Neural-network predictions for possibly hypothetical materials (not calculations).

We ran ML-r²SCAN on La6Sc5Pd2Ru2Rh2 [Cmme] and found that its average interband contribution to Im(ε) in the 800–2500 nm range is 39.6.
When Sn3PdCa3As2 [P-62m, no. 189] is calculated with ML-r²SCAN+rVV10, the average interband contribution to Im(ε) in the 800–2500 nm range is 22.2.
We ran ML-r²SCAN on Ti6Zn5In [Cmcm] and found that its average interband contribution to Im(ε) in the 800–2500 nm range is 29.3.
When AlAu4Ca2Ge3 [P-4m2, no. 115] is calculated with ML-r²SCAN, the average interband contribution to Im(ε) in the 800–2500 nm range is 25.7.
When Pd2AgP2 [I4/mmm, no. 139] is calculated with ML-r²SCAN+rVV10, the average interband contribution to Im(ε) in the 800–2500 nm range is 20.4.
We ran ML-r²SCAN on GaCr6Ba2Si [C2/m, no. 12] and found that its average interband contribution to Im(ε) in the 800–2500 nm range is 21.1.
When Bi2InAl6 [C2/m, no. 12] is calculated with ML-r²SCAN, the average interband contribution to Im(ε) in the 800–2500 nm range is 84.5.
We ran ML-r²SCAN on KMgAuZn [F-43m] and found that its average interband contribution to Im(ε) in the 800–2500 nm range is 25.8.
We ran ML-r²SCAN on Pt12ScY3 [P4/mmm, no. 123] and found that its average interband contribution to Im(ε) in the 800–2500 nm range is 18.5.
When Ru2YB2 [I4/mmm, no. 139] is calculated with ML-r²SCAN, the average interband contribution to Im(ε) in the 800–2500 nm range is 15.2.
When Ge2NiCu2 [Pmm2, no. 25] is calculated with ML-r²SCAN, the average interband contribution to Im(ε) in the 800–2500 nm range is 43.9.
We ran ML-r²SCAN on IrMg3Y4 [P4/mmm, no. 123] and found that its average interband contribution to Im(ε) in the 800–2500 nm range is 28.8.
When GaZn2Sb [I4/mmm, no. 139] is calculated with ML-r²SCAN, the average interband contribution to Im(ε) in the 800–2500 nm range is 61.3.
We ran ML-r²SCAN on Mg2Au4Ag3 [C2/m, no. 12] and found that its average interband contribution to Im(ε) in the 800–2500 nm range is 34.7.
We ran ML-r²SCAN on Sr2PbGe [Amm2] and found that its average interband contribution to Im(ε) in the 800–2500 nm range is 6.6.
When Co3N2 [P-4m2, no. 115] is calculated with ML-r²SCAN, the average interband contribution to Im(ε) in the 800–2500 nm range is 45.2.